ML-r2SCAN+rVV10 predicts that NbRu(111) deposited on rhombohedral Ga$_2$O$_3$(0001) (remark: this method failed a lab check) has a work of interfacial separation of 2.69 J/m². ML-r2SCAN+rVV10 predicts that I41/amd Sn(101) on Fm-3m VN(100) (remark: this method failed a lab check) has a work of interfacial separation of 0.95 J/m². ML-r2SCAN+rVV10 predicts that F-43m ZnTe(111)A on Pm-3m YAg(100), fit 4 (remark: this method failed a lab check) has a work of interfacial separation of 2.08 J/m². ML-r2SCAN+rVV10 predicts that SrS(100) deposited on monoclinic BiVO$_4$(010) (remark: this method failed a lab check) has a work of interfacial separation of 0.74 J/m².